Estimates, from a fitted model

# ML-estimated atomic volume Ω [Å³/atom]; ML-estimated melting point T_m [kelvin]
V2MgCoO7 11.7 1361
K3SrCu7S6 19.8 1221
NiO2Sc2 12.7 1940
PbOSNCl (Pnma) 19.4 670
ReAgH4C5S2O6 14.2 573
SrCu2B2 (I4/mmm) 15.2 1408
Y3Sn2Pd2 23 1641
CsNdAs2O7 (P21/c) 16.9 1359
Hg2Ga2O3I4 28 807
PI3O 35 429
TlCa2YCu2O7 12.7 1652
AgH2N 11.3 501
NdMn4B 14.1 1480
CuHf3Rh10H5 11.6 1585
RbGaF4 14.9 1039
Sm4Co3O10 11.4 1947